A fitted model's guesses for materials that may not exist

Q: What does ML-r2SCAN+rVV10 give for Si20.5Ba6.1Zr5.4Al4O64 glass (remark: a learned potential made the glass)?
A: The mass density ρm is 3.43 g/cm3.

Q: What does ML-r2SCAN+rVV10 give for germanium-silicon-sulfur glass (32 at.% Ge, 31 at.% Si and 37 at.% S) (remark: a learned potential made the glass)?
A: The mass density ρm is 3.08 g/cm3.

Q: What does ML-r2SCAN+rVV10 give for amorphous Lu79Au21 oxide (remark: a learned potential made the glass)?
A: The mass density ρm is 9.46 g/cm3.

Q: What does ML-r2SCAN+rVV10 give for Ti26.9Bi5W1.7O66.4 glass (remark: a learned potential made the glass)?
A: The mass density ρm is 5.06 g/cm3.

Q: What does ML-r2SCAN+rVV10 give for Sn20.9Zn16.3Zr1.6O61.2 glass (remark: a learned potential made the glass)?
A: The mass density ρm is 6.26 g/cm3.

Q: What does ML-r2SCAN+rVV10 give for germanium-tellurium-selenium glass (3 at.% Ge, 90 at.% Te and 7 at.% Se) (remark: a learned potential made the glass)?
A: The mass density ρm is 5.64 g/cm3.

Task: estimate the ML-r2SCAN+rVV10 result for amorphous Cu46Y30Zr24 oxynitride with 38% N (remark: a learned potential made the glass).
Answer: mass density ρm 5.48 g/cm3

Task: estimate the ML-r²SCAN result for copper-niobium-tellurium glass (69 at.% Cu, 12 at.% Nb and 19 at.% Te) (remark: a learned potential made the glass).
Answer: mass density ρm 8.04 g/cm3